Estimated by a model fitted to DFT

Crystal	Theory	Remark	Work of separation [J/m²]
cubic CoSi₂ (110) on a cubic ScPtSb (110) substrate	ML-estimated r²SCAN+rVV10	this method failed a lab check: work of separation	2.48